Neural-network predictions for known or invented materials

ML-r2SCAN meta-GGA run on nickel monosilicide in Pm3̄m, No. 221 finished: mean linear thermal expansion at 300 K = 18.2 ppm/K
ML-r2SCAN meta-GGA run on MoPd₃N₄ in Pmn2₁, No. 31 finished: mean linear thermal expansion at 300 K = 5.2 ppm/K
ML-r2SCAN, quasi-harmonic to first order run on Sc₂GeO₅ in C2/c, No. 15 finished: mean linear thermal expansion at 300 K by r2SCAN = 4.1 10⁻⁶/K
ML-r2SCAN, quasi-harmonic to first order run on Nb10Al3VGeC4 in P3m1 finished: mean linear thermal expansion at 300 K by r2SCAN = 6.4 10⁻⁶/K
ML-r2SCAN, quasi-harmonic to first order run on AlGaMg₁₄ in Pmn2₁, No. 31 finished: mean linear thermal expansion at 300 K by r2SCAN = 20.3 10⁻⁶/K
ML-r2SCAN, quasi-harmonic to first order run on Zr₈GeSi₇ in P1̄, No. 2 finished: mean linear thermal expansion at 300 K by r2SCAN = 7.7 10⁻⁶/K
ML-r2SCAN, quasi-harmonic to first order run on Tb4ZnGa6In6 in Im-3m finished: mean linear thermal expansion at 300 K by r2SCAN = 17.8 10⁻⁶/K
ML-r2SCAN, quasi-harmonic to first order run on Pt₄Y in F4̄3m, No. 216 finished: mean linear thermal expansion at 300 K by r2SCAN = 9.6 10⁻⁶/K